Values estimated by a neural network for known or invented materials (not simulated directly)

Formula & Symmetry & System & Theory & Remark & Result \\
\hline
Y-Ru-Ir compound Y$_{2}$Ru$_{3}$Ir$_{3}$ & No. 160 & - & ML-DFT-r2SCAN & - & elastic constant C$_{44}$ 60 GPa \\
La-Zn-Ag-Rh compound LaZn$_{5}$Ag$_{4}$Rh$_{7}$ & No. 139 & - & ML-DFT-r2SCAN & - & minimum unscreened plasma energy over polarizations 3.0 eV \\
H9 N3 O6 S2 Si13 & No. 2 & - & ML-r²SCAN+rVV10 & - & ΔE to next CB 0.1 eV \\
Hf4Ti2AlInN2 & P4/mmm & - & ML-DFT-r2SCAN & - & interband contribution to ε$_{2}$ at 2 eV 20 \\
bismuth cerium oxide (BiCeO$_{4}$) & No. 13 & - & ML-DFT-HSE06 & - & predicted direct band gap 1.5 eV \\
Cr-Fe-Ni compound CrFe$_{2}$Ni$_{2}$ & No. 15 & - & ML-DFT-r2SCAN & - & product of resistivity and electron mean free path along the least favourable axis 18 ×10⁻¹⁶ Ω m² \\
Ra7La7Al7Sb4RuAu7 & R3m & - & ML-r²SCAN+rVV10 & - & interband contribution to ε$_{2}$ at 1.5 eV 18 \\
C5H9NO6P2Cr & P-1 & - & ML-r²SCAN + spin-orbit coupling & - & linear-in-k valence-band spin-splitting parameter 0.000 eV Å \\
SrCa(PO4)2 & C2/m & - & ML-r²SCAN+U & - & electron density-of-states effective mass 5 m₀ \\
S1 Se3 Te3 Y8 & No. 166 & - & ML-r²SCAN+rVV10 & - & imaginary dielectric function ε$_{2}$(633 nm) 9 \\
As3 Ga4 P1 & No. 215 & oxygen substitutional on arsenic (O$_{\mathrm{As}}$) & ML-r²SCAN+rVV10 with HSE06 band edges & further charges may be stable & (1+/0) defect level below the bottom of the conduction band 0.7 eV \\
Al1 As1 Bi2 S6 & No. 62 & - & ML-r²SCAN+rVV10 & - & density 4.9 g/cm^3 \\
yttrium niobium oxide (Y$_{3}$NbO$_{7}$) & No. 2 & - & ML-DFT-HSE06 & - & predicted direct band gap 4.6 eV \\
O6 Sc2 Si1 Sr1 & No. 129 & - & ML-r²SCAN shifted to the HSE06 gap & - & static electronic birefringence 0.025 \\
Y3Au4Ga4 & Immm & - & ML-DFT-r2SCAN & - & predicted SOC-corrected band gap 0.0 eV \\
Mg-Pt-Ag compound Mg$_{3}$PtAg & No. 63 & - & ML-DFT-r2SCAN & - & plasmonic FOM (−Re ε/Im ε) at 633 nm 1.1 \\
yttrium scandium zirconium oxide (YSc$_{2}$ZrO) & No. 123 & - & ML-DFT-r2SCAN & - & reflectivity (650 nm) 54 % \\
Sc-Cu-Zn compound ScCuZn$_{2}$ & No. 63 & - & ML-DFT-r2SCAN & - & Young's modulus E 100 GPa \\
AuI (001) on a SrTiO$_{3}$ (100) substrate & - & - & ML-r²SCAN+rVV10 & - & interface dipole -0.2 eV \\
Au2 Ir1 La11 Ru4 Zn9 & No. 123 & - & ML-DFT-r2SCAN & - & K 66 GPa \\
nickel palladium selenide (NiPd$_{4}$Se) & No. 65 & - & ML-DFT-r2SCAN & - & θ$_{D}$ 254 K \\
Y-La-Mn compound YLa$_{4}$Mn & No. 191 & - & ML-DFT-r2SCAN & - & interband contribution to ε$_{2}$ at 1 eV 45 \\
Sc-Ti-Pt-Au compound Sc$_{12}$TiPtAu$_{10}$ & No. 13 & - & ML-DFT-r2SCAN & - & interband contribution to ε$_{2}$ at 0.5 eV 99 \\
S1 Te1 & No. 225 & - & ML-r²SCAN+rVV10 & - & density 5.1 g/cm^3 \\
O1 Sb2 Se2 & No. 166 & - & ML-r²SCAN+rVV10 & - & width of the largest phonon bandgap 48 cm^-1 \\
francium zinc fluoride (Fr$_{2}$ZnF$_{4}$) & No. 139 & - & ML-DFT-r2SCAN & - & elastic constant C$_{11}$ 71 GPa \\
La2Cu3Sn4Ge & P-4m2 & - & ML-DFT-r2SCAN & - & spectral width of the hyperbolic regime 0.00 eV \\
Ba10 Ge3 Li3 P14 & No. 12 & - & ML-DFT-r2SCAN & - & highest polar longitudinal optical phonon frequency 446 cm^-1 \\
ruthenium chromium sulfide (RuCr$_{3}$S$_{6}$) & No. 162 & - & ML-DFT-r2SCAN & - & phonon zero-point energy E$_{ZP}$ 46 meV per atom \\
Al1 In1 S2 Se1 & No. 36 & - & ML-r²SCAN+rVV10 & - & vibrational free energy F$_{vib}$ at T = 298 K -7 meV per atom \\
scandium magnesium ruthenium boride (ScMg$_{2}$Ru$_{5}$B$_{2}$) & No. 65 & - & ML-DFT-r2SCAN & - & imaginary dielectric function ε$_{2}$(633 nm) 11 \\
Mn-Zn-Cu-Pd compound MnZn$_{2}$Cu$_{3}$Pd$_{4}$ & No. 65 & - & ML-DFT-r2SCAN & - & crystal binding energy relative to isolated atoms 3.7 eV per atom \\